Surrogate-model predictions (not calculations).

Q: What does ML-r2SCAN+U+rVV10 give for C12H16I3KTiO15 (space group P1)?
A: The predicted volume deformation potential of the minimum direct band gap is 0.1 eV.

Task: estimate the ML-r2SCAN+U result for TiSc2CoO6 (space group R3).
Answer: predicted volume deformation potential of the minimum direct band gap 2.1 eV

Task: estimate the ML-r2SCAN meta-GGA result for InYBaGeN4 (space group P4/mmm).
Answer: predicted volume deformation potential of the minimum direct band gap -3.9 eV

Q: What does ML-r2SCAN+U give for CrTlO4 (space group I4122)?
A: The predicted volume deformation potential of the minimum direct band gap is 1.2 eV.

Q: What does ML-r2SCAN meta-GGA give for CuK2Rb4Si2O8 (space group P42/mnm)?
A: The predicted volume deformation potential of the minimum direct band gap is -0.7 eV.

Task: estimate the ML-r2SCAN meta-GGA result for AgSb3O8 (space group Fdd2).
Answer: predicted volume deformation potential of the minimum direct band gap -2.0 eV

Task: estimate the ML-r2SCAN meta-GGA result for Sr4NaSi4N8F (space group P4nc).
Answer: predicted volume deformation potential of the minimum direct band gap -5.0 eV

Task: estimate the ML-r2SCAN+rVV10 result for Mg4MnTe4Se (space group I-4).
Answer: predicted volume deformation potential of the minimum direct band gap 0.9 eV